Machine-learning estimates, not calculations

crystal	method	remark	work of separation [J/m²]
PbSe (110) on a Cs₂GeF₆ (111) substrate	surrogate r²SCAN+rVV10	-	0.2
film of Zr (0001) on Y₂Si₂O₇ (111) (thortveitite type)	surrogate r²SCAN+rVV10	this method failed a lab check: a work of adhesion's change between two substrates	1.7
HfC (100) on an InGaO₃ (101̄2) substrate	surrogate r²SCAN+rVV10	this method failed a lab check: work of separation	2.09
Cr₅B₃ (001) on a LiTa₃O₈ (110) substrate	surrogate r²SCAN+rVV10	this method failed a lab check: work of separation	2.44
TiCoSb (110) on a SnF₄ (001) substrate	surrogate r²SCAN+rVV10	-	1.33
VP (101̄0) on a Hf₅Te₄ (110) substrate	surrogate r²SCAN+rVV10	-	1.2
NiB (010) on a LaCu₂ (0001) substrate	surrogate r²SCAN+rVV10	-	2.93
GdInO₃ (101̄0) on a ZnCl₂ (010) substrate	surrogate r²SCAN+rVV10	-	1.29
rhombohedral GeTe (112̄0) on a TbN (100) substrate	surrogate r²SCAN+rVV10	-	0.81
PrPt₂ (100) on a CaWO₄ (001) substrate	surrogate r²SCAN+rVV10	this method failed a lab check: work of separation	1.42
CuPN₂ (110) on a GeSe (100) substrate	surrogate r²SCAN+rVV10	-	0.65
MoGe₂ (001) on a Nb₃B₂ (100) substrate	surrogate r²SCAN+rVV10	-	6.32
Nb₃Ge (110) on a MoGe₂ (101) substrate	surrogate r²SCAN+rVV10	-	4.06
BaMoO₄ (001) on a LiBr (100) substrate	surrogate r²SCAN+rVV10	-	0.65
Cu₂ZnSnS₄ (001) on a Bi₂GeO₅ (100) substrate	surrogate r²SCAN+rVV10	-	0.89
Pnma SrHfO3(001) on R3m MoS2(0001)	surrogate r²SCAN+rVV10	-	0.38
P-6m2 WN(10-12) on Fm-3m Ir(111)	surrogate r²SCAN+rVV10	-	5.43
PtCoO₂ (112̄0) on a NaBr (110) substrate	surrogate r²SCAN+rVV10	this method failed a lab check: work of separation	0.68
As₂O₅ (100) on a Sr₂TiO₄ (001) substrate	surrogate r²SCAN+rVV10	-	1.38
CoSi₂ (111) on a SrTiO₃ (100) substrate	surrogate r²SCAN+rVV10	this method failed a lab check: work of separation	1.07
Cu₂SnTe₃ (101) on a Nb (110) substrate	surrogate r²SCAN+rVV10	-	2.47
film of RuAl (110) on LiF (110) (rock salt type)	surrogate r²SCAN+rVV10	this method failed a lab check: a work of adhesion's change between two substrates	0.69
Hf₂Si (001) on a Ti (101̄0) substrate	surrogate r²SCAN+rVV10	-	4.34
Pnma Co2Si(100) on P4/mbm Hf3Si2(100)	surrogate r²SCAN+rVV10	-	6